Estimates, from a fitted model

# ML-estimated highest phonon frequency ω_max [cm⁻¹]; ML-estimated Debye temperature [kelvins]; ML-estimated ΔH_f [eV/atom]; ML-estimated volume per atom [Å³]
MnIr0.23Pt0.77O3 668 379 -1.29 11.1
Sr3Al4O9 908 451 -3.41 14.8
NaRbF2 253 312 -2.92 17.4
Nd3TaH2Se2O4 1427 280 -2.50 15.9
CS5Sn2 1008 197 -0.26 23
EuPO2 797 323 -2.73 15.8
Rb2ReH9 2013 204 -0.24 13.7
Cl0.85F0.15 677 153 -0.29 26
Ti2Cd2In2S9 394 269 -1.00 21
GdN3 1785 326 -0.56 13.6
Li4NbAlSe6 453 233 -1.20 22
K0.98Ca0.02FeMn0.01Zn0.01S1.99 407 238 -0.99 25
Ti0.93Hf0.07O2 835 677 -3.29 10.8
ZnGa1.16Al0.84O4 737 623 -2.56 10.0
H9MnRb2 1960 253 -0.11 13.9
huntite-type PrFe3B4O12 1295 533 -2.47 10.1
NdFe3Co4O12 675 562 -1.78 9.8
BiTiS3 385 235 -0.96 22
CuPtF2.4Cl3.6 532 182 -0.97 18.8
BaK2O8W2 948 245 -2.55 17.1
In0.03Ga0.97N 697 617 -0.70 11.6
CaTe(GeO3)3 879 365 -1.95 14.0
sodium orthovanadate 860 427 -2.31 13.6
CeCuAsO 367 296 -1.96 16.8